# Neural-network predictions for possibly hypothetical materials

Compound, Symmetry, System, Method, Remark, Transition level above valence band (+1/0) [eV]
ordered CdSe0.75S0.25, "Pmn21, No. 31", point defect H_i, ML-HSE06, further charges may be stable, 1.70